Read every value below as a machine-learned estimate of what the stated method would give, not as a calculation or measurement. Some random noise has been added.

In ML-estimated r2SCAN, the interfacial dopant segregation energy associated with the RhSi (FeSi type)/SiGe(001) interface with interstitial B (remark: an idealized interface) is -3.5 eV.
The table lists the ML-estimated r2SCAN best-site segregation energy (interface minus semiconductor interior) for Ni at an interstitial site at the SiGe(110) face beneath a layer of Ir (remark: an idealized interface) as -1.3 eV.
ML-estimated r2SCAN | a substitutional P atom at the plane of contact between PtGe2 (CaCl2 type) and Si(001) (remark: an idealized interface) | interface segregation energy (referenced to the dopant inside the semiconductor, negative if the best interface site attracts it) | -1.5 eV
The ML-estimated r2SCAN value of the interface segregation energy (lowest-energy interface site minus semiconductor bulk site) for In on the Ge sublattice placed at the CaSi (CrB type)-on-Ge(110) interface (remark: an idealized interface) is 0.0 eV.
For the Cl interstitial at the buried interface of CoSi2 (fluorite type)-covered Ge(001) (remark: an idealized interface), ML-estimated r2SCAN gives the segregation energy (dopant energy at the best interface site minus that inside the semiconductor) as about -3.81 eV.
The ML-estimated r2SCAN interface segregation energy for interstitial Ta placed at the amorphous Al2Hf2O7-on-Si(001) interface (remark: an idealized interface; a learned potential made the glass) is -0.3 eV.
The predicted best-site segregation energy for C at an interstitial site at the interface of LaCu2 on SiGe(001) (remark: an idealized interface), using ML-estimated r2SCAN, is about -2.7 eV.
